Estimates from a network trained on simulations for known or invented materials.

According to an ML model of the study of adsorption in HSE06+D4 (starting from r²SCAN's structures), Ba9La2O36Ti12(0001) (P3m1, No. 156) has an energy change on hydrogen adsorption using the HSE06 hybrid functional with Grimme's D4 dispersion of 0.42 eV.

According to ML-RPBE, the (221) surface of Sc3InN (Pm-3m) has an E_ads(H) from RPBE of -1.00 eV.

At the ML-RPBE level, Ge3HfTi2(01-12) (P-3m1, No. 164) shows an E_ads(N) from RPBE of -0.58 eV.

According to an ML model of the study of adsorption in HSE06+D4 (starting from r²SCAN's structures), Cu6MnNi5(001) (Immm, No. 71) has an energy change on oxygen adsorption using the HSE06 hybrid functional with Grimme's D4 dispersion of 0.06 eV.